Surrogate-model predictions

Compound & Space group & System & Method & Neutral complex dissociation energy [eV] \\
\hline
monoclinic HfO2 & P21/c & 1NN complex of an extra Cu atom between lattice sites with Mo occupying one Hf site & surrogate HSE06 & 1.21 \\